Estimates, from a fitted model

For each compound: ML-estimated formation energy [eV/atom]; ML-estimated thermal conductivity λ [W/(m K)]; ML-estimated melting point [K]; ML-estimated Debye temperature θ_D [kelvins]
CaAu2F8 (space group P4/mcc, no. 124): -1.95 1.2 640 190
Fe2S3O19.75H14.26Na1.24: -1.34 2.2 593 420
Hg4S: -0.05 2.3 520 85
WPt7: -0.14 20 1874 260
Ni5Sb3: -0.28 23 1317 300
K2GeH6: -0.13 1.9 596 310
V9Pt: -0.22 22 1933 410
Se2SiH4S10 (space group Fddd, no. 70): -0.19 1.5 417 200
Tb5Hf4: -0.09 8 1606 180
Ba2Cl10Sn3: -1.81 0.52 674 180
Y3TiPO9: -3.55 2.2 1986 510
ZnSb2 (space group Pnnm, no. 58): -0.12 3.8 810 240
BiS0.62Se0.38I (space group Pnma, no. 62): -0.39 0.60 801 130
Al4Te5: -0.60 1.8 1114 190
K4Nd3Cs2Sb5: -0.81 0.9 1201 150
Mg3Cd2S3O14: -2.08 2.2 1272 420
NdPSe4: -1.04 1.3 1188 200
LaGe4: -0.44 20 1142 280
Na2P4O11 (space group Cc, no. 9): -2.43 2.4 882 420
PrCrRu3O9: -1.86 3.9 1686 490
SnSi2Cu: 0.04 28 842 350
Cr2Se3O9 (space group P63/m, no. 176): -1.42 3.3 1058 310
SrMg(CO3)2 (space group R-3c, no. 167): -2.43 3.1 1332 490
CsAgS: -0.83 0.61 939 130